compound; theory; remark; Young's modulus [GPa]
a-Co0.91Ti0.09; ML-r²SCAN; "a learned potential made the glass; the modulus is about 15% above a fully relaxed glass's"; 157
non-crystalline Al0.52Ta0.48O1.98; ML-r2SCAN+rVV10; a learned potential made the glass; 112
non-crystalline Ti0.52Hf0.48O2; ML-r2SCAN+rVV10; a learned potential made the glass; 136
non-crystalline Hf0.47Mg0.45Sr0.08O1.47; ML-r2SCAN+rVV10; a learned potential made the glass; 128